Surrogate-model predictions for known or invented materials.

ML-r²SCAN+U gives K3GaO3 in C2/m, monoclinic (temperature: 300 K) a lattice thermal conductivity along the c axis of 1.40 W/(m K).
ML-r²SCAN+U+rVV10 shifted to the HSE06 gap predicts that ScIBrCl in C2/m, monoclinic has an optical absorption coefficient for vertical transitions at a wavelength of 589 nm of 0.0 per μm.